Properties predicted by machine learning for known or invented materials (not calculations).

When the (111) surface of PdIr3 (space group Pm-3m) is calculated with ML-RPBE, the RPBE adsorption energy of H is -0.36 eV.

When the (11-20) surface of TlRhSe2 (space group R-3m) is calculated with ML-DFT (r2SCAN), the r²SCAN adsorption energy of CO is -1.37 eV.

When the (103) face of Y₃Cu₂Zn (space group P4/mmm) is calculated with ML-DFT (r2SCAN), the r²SCAN adsorption energy of HCOO is -3.88 eV.

We ran ML-BEEF-vdW, on RPBE's structures on the (210) face of Am₂GaMo₄PtN₅ (space group P2₁3) and found that its N adsorption energy (BEEF-vdW) is -0.65 eV.

When the (001) surface of Cu10BiPd18 (space group C2/m) is calculated with ML-RPBE, the RPBE adsorption energy of H is -0.35 eV.

We ran ML-DFT (r2SCAN) on the (100) surface of Nb4WRh (space group P2/m) and found that its r²SCAN adsorption energy of CO is -2.78 eV.

When the (331) face of Dy₃Mn₂Co₇ (space group F4̄3m) is calculated with ML-BEEF-vdW, on RPBE's structures, the S adsorption energy (BEEF-vdW) is -3.16 eV.

We ran ML-DFT (r2SCAN) on the (11-1) surface of Mg7CdSb4Te12 (space group P21/c) and found that its r²SCAN adsorption energy of HCOO is -2.00 eV.

When the (110) face of Mn₂Co₆C (space group Fm3̄m) is calculated with ML-RPBE, the RPBE adsorption energy of O is -0.67 eV.

When the (001) surface of NiIrGe2 (space group Pmc21) is calculated with ML-DFT (r2SCAN), the meta-GGA (r2SCAN) adsorption energy for *H is -0.49 eV.

We ran ML-RPBE on the (103) face of CaPd₂Ge₂ (space group I4/mmm) and found that its RPBE adsorption energy of N is 0.42 eV.

When the (112̄0) face of Pd₄In₃ (space group P3̄m1) is calculated with ML-RPBE, the RPBE adsorption energy of OH is 0.40 eV.

We ran ML-RPBE on the (110) face of DyBe₁₃ (space group Fm3̄c) and found that its RPBE adsorption energy of H is -0.79 eV.

When the (101) face of Sc₂NiGeSi (space group C2/m) is calculated with an ML model of the study of adsorption in HSE06+D4 (starting from r²SCAN's structures), the energy change on hydrogen adsorption using the HSE06 hybrid functional with Grimme's D4 dispersion is -0.83 eV.

When the (011̄1) face of Ir₂Ga (space group P3̄m1) is calculated with ML-BEEF-vdW, on RPBE's structures, the BEEF-vdW adsorption energy of CO is -1.97 eV.

We ran an ML model of the study of adsorption in HSE06+D4 (starting from r²SCAN+rVV10's structures) on the (101̄4) face of KNdTe₂ (space group R3̄m) and found that its HSE06-D4 adsorption energy of CO is -0.55 eV.

We ran an ML model of the study of adsorption in HSE06 (starting from r²SCAN's structures) on the (011) face of SbTaO₄ (space group Pnna) and found that its HSE06 ΔE_ads(H) is 0.61 eV.

When the (21̄1̄2) face of Ti₂₁V₄Cd₇Mo₄W₁₇ (space group P3̄1m) is calculated with an ML model of the study of adsorption in HSE06 (starting from r²SCAN's structures), the HSE06 ΔE_ads(Cl) is -2.66 eV.

We ran ML-DFT (r2SCAN) on the (010) face of Mn₅Ge (space group Cmmm) and found that its meta-GGA (r2SCAN) adsorption energy for *H is -0.59 eV.

When the (010) face of In₂Ga₃As₃S₃ (space group Pmm2) is calculated with ML-RPBE, the RPBE adsorption energy of C is 4.16 eV.

When the (201) face of CrGa₄Co₅Ge₂B₂ (space group Cmmm) is calculated with ML-DFT (r2SCAN), the r²SCAN adsorption energy of OH is -0.75 eV.

When the (001) face of Hf₄TaN₄ (space group I4/m) is calculated with ML-RPBE, the RPBE adsorption energy of N is -2.72 eV.

We ran ML-BEEF-vdW, on RPBE's structures on the (101̄0) face of Sr₂CuIn₃ (space group P3m1) and found that its BEEF-vdW adsorption energy of OH is -1.73 eV.

When the (201) face of Au₇Pd₅ (space group Cmmm) is calculated with an ML model of the study of adsorption in HSE06 (starting from r²SCAN's structures), the HSE06 ΔE_ads(H) is -0.48 eV.

When the (100) face of Co₃RuGa₄ (space group Pmmm) is calculated with ML-RPBE, the RPBE adsorption energy of N is -0.10 eV.

We ran ML-DFT (r2SCAN) on the (100) face of RuSbTe (space group Pmn2₁) and found that its r²SCAN adsorption energy of H₂O is -0.58 eV.

We ran ML-RPBE on the (001) face of Ta₇Be₄Pb (space group P4/nmm) and found that its RPBE adsorption energy of H is 0.09 eV.

We ran ML-RPBE on the (10-10) surface of La2BiTe (space group P63/mmc) and found that its RPBE adsorption energy of N is -0.63 eV.

When the (302̄) face of Nb₈GaPb₇As₈ (space group Cm) is calculated with an ML model of the study of adsorption in HSE06 (starting from r²SCAN's structures), the HSE06 ΔE_ads(N) is -0.52 eV.

We ran ML-RPBE on the (001) surface of CaTiAs (space group P4/nmm) and found that its RPBE adsorption energy of Cl is -2.34 eV.

We ran ML-DFT (r2SCAN) on the (10-11) surface of Zr9In2Ag13Bi6Rh3 (space group R-3m) and found that its r²SCAN adsorption energy of OH is -1.70 eV.

When the (112̄0) face of CaZrO₃ (space group R3c) is calculated with an ML model of the study of adsorption in HSE06+D4 (starting from r²SCAN's structures), the energy change on hydrogen adsorption using the HSE06 hybrid functional with Grimme's D4 dispersion is 0.84 eV.